Estimated by a model fitted to DFT

formula	symmetry	case	method	remark	result
h-BN	-	interstitial N immediately neighbouring one Se atom in place of a host N atom	estimated HSE06	shallow levels aren't counted	thermodynamic +1/0 level above the valence band 0.65 eV
hexagonal La2O3	-	F on O's site next to Ti on La's site	ML-predicted HSE06	shallow levels aren't counted	transition level above valence band (+1/0) 4.3 eV
rutile GeO2	-	nearest-neighbor pair of zinc at a germanium site and aluminum at a germanium site	ML-estimated HSE06	shallow levels aren't counted	transition level above valence band (+1/0) 0.15 eV
β-Si3N4	P63/m	substitutional Ag on the Si sublattice paired with a Ge atom occupying a Si site	estimated HSE06	shallow levels aren't counted	-2/-3 thermodynamic level (from VBM) 3 eV
zinc-blende GaAs	F-43m	nearest-neighbour pair of the V_Ga defect and Fe occupying one Ga site	estimated HSE06	shallow levels aren't counted	location of ε(+1/0) above the valence band edge 0.07 eV
cubic CaF2	-	Ba on Ca's site next to interstitial Mn	ML-HSE06	shallow levels aren't counted	ε(+1/0) referenced to the valence band edge 6.33 eV
cubic Y2O3	Ia-3	complex of chlorine substituting for oxygen and tellurium on the oxygen site	estimated HSE06	shallow levels aren't counted	ε(+5/+3) − E_V 0.47 eV
cuprite (Cu2O)	-	nearest-neighbor pair of Na on the Cu site and a C atom occupying an O site	ML-estimated HSE06	shallow levels aren't counted	-1/-2 ionization level above the VBM 1.95 eV